Approximate values: calculated results with some random noise added.

Here the acceptor level (-/0) above E_v for an oxygen divacancy (V(O)–V(O)) in α-quartz germanium dioxide is given by approximate HSE06 hybrid DFT as about 4.92 eV.
Modelling a C–Cu defect pair (C(As)–Cu(Ga)) in GaAs (gallium arsenide) with approximate HSE06 hybrid DFT, one finds that the triple acceptor level (3-/2-) above E_v is 0.80 eV.
We consider a F–F defect pair (Fᵢ–Fᵢ) in bixbyite indium oxide (remark: F_i–F_i can rearrange into a lower defect), for which the approximate r2SCAN meta-GGA double acceptor level (2-/-) above E_v is 0.6 eV.
For reference, the approximate HSE06 hybrid DFT acceptor level (-/0) above E_v for a Sn–F defect pair (Sn(Si)–Fᵢ) in alpha-quartz silica (remark: Sn_Si–F_i can rearrange into a lower defect) is about 1.69 eV.
At the approximate PBE0 level, the triple donor level (2+/3+) above E_v for a C–K defect pair (C(O)–Kᵢ) in α-quartz silica (remark: C_O–K_i(+3) may not be converged; C_O–K_i(+2) may not be converged; the host may rearrange around C_O–K_i(+3)) is about 1.5 eV.
